Estimates, from a fitted model

For each compound: ML-estimated band gap energy [electronvolts]; ML-estimated bulk modulus [GPa]; ML-estimated elastic modulus [GPa]; ML-estimated highest Raman-active frequency [cm-1]
Eu₃VAg₃O₇ = 1.58 109 110 613
Sc1.84Fe0.16O3 = 3.83 185 210 703
Sb0.97Bi0.03SBr = 2.11 22.4 29 314
La2K6CuO12N2 = 2.44 44.4 50 1177
Li₂SnMoO₆ = 3.31 103 150 846
CsSn₀.₂₆Ge₀.₇₄Br₃ = 2.28 14.9 20 202
SrCl₁.₇Br₀.₃ = 7.04 35.2 38 209
SrTe0.85Au0.15 = 2.63 35.5 51 134
La₀.₇Y₀.₃N = 1.41 130 180 441
Na₀.₈Rb₀.₂Br = 6.72 18.3 25 154
P0.6As0.4 = 0.21 29.4 55 424
Nd₀.₉₈Cs₀.₀₂AsS₄ = 2.43 37.4 45 443
Sr₀.₅Ba₀.₅AlSiH = 0.64 46.5 80 1210
Rb₂TiNiS₄ = 1.18 25.1 32 460
FeI2O1.6S6.4 = 1.73 13.7 21 849
In₀.₉B₀.₁Sb = 0.20 52 58 399
Li2Mg2Cr3O12 = 2.49 51 78 997
K₃NaSn₃Se₇.₆S₀.₄ = 2.18 16.5 24 304
La₀.₇₅Pr₀.₂₅FeAsO = 0.30 91 120 464
CoNb(SeS₄)₂ = 1.26 24.2 38 487
K3YbMo3O12 [Pca21] = 3.02 39.8 51 961
K2AgBi(IBr2)2 = 2.18 20.4 20 182
PAg(IO4)2 = 3.13 38.8 48 1068
Cs₂P₂Se₆Au₂ = 2.01 15.8 21 443